We used a machine-learned model to estimate what the named method would give for every value below; these are not calculations or measurements. Some random noise has been added.

Within ML-predicted r2SCAN, the relaxed work of separation for an overlayer of RuAl(110) on MgAl₂O₄(001) with an amount of Cl equivalent to 0.90 ML at the buried interface (remark: not checked against measurements) comes to 0.4 J/m2.
Modelling Cu(111) on B-ended NbB₂(0001) with H at an areal density of 10.7 nm^-2 between them (remark: this method has passed no lab check, and failed one on pairs that react) with ML-predicted r²SCAN+rVV10, one finds that the interfacial work of separation is 1.29 J/m2.
Modelling C49-structured TiSi₂(001) covered first with 4.2 Mg atoms per square nanometre and then with Al₃Sc(111) (remark: this method has passed no lab check, and failed one on pairs that react) with ML-predicted r²SCAN+rVV10, one finds that the interfacial work of separation is 1.7 J/m2.
The relaxed adhesion energy (work per area to split the interface, minimized over which surface keeps the impurity) obtained with ML-predicted r2SCAN for Al(001) on ReB₂(101̄0) with 12.3 atoms of B per square nanometre where the two meet (remark: not checked against measurements) is about 2.6 J/m2.
For the relaxed interfacial work of separation for Cu₃Au(111) on CaF₂(111) with Cl impurities at 6.7e14 cm⁻² between them (remark: this method failed a lab check: a work of adhesion's change between two substrates), the ML-predicted r²SCAN+rVV10 value is 0.5 J/m2.
Question: For Ag(111) in contact with ε-TaN-structured TaN(101̄1) across an interface containing 11.4 atoms/nm² of Ti (remark: this method has passed no lab check, and failed one on pairs that react), what is the relaxed film-substrate work of separation in ML-predicted r²SCAN+rVV10? Answer: about 3.3 J/m2.
Our ML-predicted r2SCAN estimate of the work of separation after relaxation for W(110) on Ti₂N(111) with Mn at 8.3 atoms per nm² between them (remark: not checked against measurements) is about 3.6 J/m2.
For Ta(110) bonded to WSi₂(101) with a sheet density of 1.4e15 C atoms per cm² in between (remark: this method has passed no lab check, and failed one on pairs that react), ML-predicted r²SCAN+rVV10 gives the work of separation as 2.01 J/m2.
We consider Mo₂C(111) covered first with Cr at 2/3 monolayer coverage and then with Ag(001) (remark: not checked against measurements), for which the ML-predicted r2SCAN relaxed adhesion energy (work per area to split the interface, minimized over which surface keeps the impurity) is 2.36 J/m2.
ML-predicted r²SCAN+rVV10 puts the relaxed work of separation (impurity left on the energetically preferred surface) for the RuAl(110)/SrHfO₃(001) interface with an amount of Ti equivalent to 0.75 ML (remark: this method failed a lab check: a work of adhesion's change between two substrates) at 2.0 J/m2.
The predicted work of separation (relaxed separated slabs minus the joined interface, per unit area, with the impurity on its preferred side) for the Cd(0001)/ReB₂(101̄0) stack with B at 0.85 monolayer coverage between the layers (remark: this method has passed no lab check, and failed one on pairs that react), using ML-predicted r²SCAN+rVV10, is 1.8 J/m2.
ML-predicted r2SCAN | Li(110) deposited over Mg at 0.56 monolayer coverage on B-ended TiB₂(0001) (remark: not checked against measurements) | relaxed interfacial work of separation | 2.33 J/m2
Checked the ML-predicted r2SCAN interfacial work of separation (both surfaces relaxed, impurity retained by the one that binds it more strongly) for the Pd(001)/C-ended WC(0001) interface after the addition of C at 0.83 monolayer coverage (remark: not checked against measurements) and got 3.25 J/m2.
